Task: estimate the ML-HSE result for NaBeH23C11NO6 (P21/m).
Answer: estimated lowest direct bandgap 4.68 eV

Q: What does ML-r2SCAN+U give for CeTiO3F (C2/m)?
A: The estimated lowest direct bandgap is 0.99 eV.

Q: What does ML-r²SCAN give for K2HgGeS4 (I-42m)?
A: The estimated lowest direct bandgap is 2.51 eV.

Q: What does ML-r²SCAN give for AgGa11O17 (Cmcm)?
A: The estimated lowest direct bandgap is 1.90 eV.

Task: estimate the ML-HSE result for K3Cr3Sn6Hg3O8F26 (Cm).
Answer: estimated lowest direct bandgap 3.16 eV

Task: estimate the ML-r²SCAN result for Ag3Co(CN)6 (silver hexacyanocobaltate(III)) (P-31m).
Answer: estimated lowest direct bandgap 3.79 eV

Task: estimate the ML-r2SCAN+rVV10 result for NaLi3Cl4 (I-42m).
Answer: estimated lowest direct bandgap 6.23 eV

Q: What does ML-r²SCAN give for Na8CeHf6O18 (R-3m)?
A: The estimated lowest direct bandgap is 2.49 eV.

Task: estimate the ML-r²SCAN result for Ca2N2I (C2/c).
Answer: estimated lowest direct bandgap 0.46 eV

Task: estimate the ML-HSE result for hexagonal ErGaO3 (remark: 4f levels left out).
Answer: estimated lowest direct bandgap 4.75 eV

Task: estimate the ML-GW (G₀W₀@HSE06) result for Li2CdSnTe3Se (Cm).
Answer: estimated lowest direct bandgap 1.98 eV

Task: estimate the ML-r²SCAN result for SrYCuN2 (Cmcm).
Answer: estimated lowest direct bandgap 0.72 eV

Task: estimate the ML-r²SCAN result for Na3Sb2W9Se2Cl26 (Pc).
Answer: estimated lowest direct bandgap 1.38 eV

Q: What does ML-r2SCAN+rVV10 give for CuGa3P2Se2 (P-4m2)?
A: The estimated lowest direct bandgap is 0.82 eV.

Q: What does ML-r2SCAN+rVV10 give for MgCdSi2P4 (I-4)?
A: The estimated lowest direct bandgap is 1.69 eV.

Task: estimate the ML-HSE result for Li4I3Br (Pmn21).
Answer: estimated lowest direct bandgap 5.53 eV